Surrogate-model predictions

1. Fm-3m Al(100)/P6_3/mcm Zr5Al3C(0001) interface: ML-estimated r²SCAN+rVV10 work of separation W_sep 2.86 J/m^2